tetragonal Ag1 Al1 Mg2 Se4 in I-42m, #121, terbium atom occupying a silver lattice site / ML-r2SCAN+rVV10 with HSE06 band edges (remark: further charges may be stable; 4f levels left out) / ε(1+/0) − E_v: 2.58 eV
CdS in P6₃mc, yttrium on the cadmium site (Y_Cd) / ML-HSE06 (remark: further charges may be stable) / ε(1+/0) − E_v: 2.16 eV
Ca₆HfO₈ in Fm3̄m, fluorine on the oxygen site (F_O) / ML-HSE06 (remark: further charges may be stable) / ε(1+/0) − E_v: 5.58 eV
MgGeO3 in Cmcm, Al on Mg's site / ML-r2SCAN with HSE06 band edges (remark: further charges may be stable) / ε(1+/0) − E_v: 4.74 eV